Estimates, from a fitted model

Columns: ML-estimated band gap [eV]; ML-estimated enthalpy of formation from the elements [eV/atom]; ML-estimated low-frequency dielectric constant; ML-estimated thermal conductivity [W/(m K)]
PSc₂VO₈ = 3.9, -3.1, 12.9, 5.9
Si0.96Ge0.04O2 = 8.3, -3.1, 4.59, 4.91
Zn₆AlB₃S₁₂ = 3.4, -0.9, 7.9, 2.65
RbTl2CuS4 = 1.3, -0.49, 13.9, 0.58
Si₀.₈₉Pb₀.₁₁ = 0.52, 0.06, 14.1, 11.7
SmSr₂AlSe₅ (Cmc2₁) = 2.6, -1.9, 14.1, 0.75
ZrAsN₃ = 2.6, -0.63, 18.3, 10.8
In0.3Al0.7N = 3.7, -1.1, 9.9, 19.8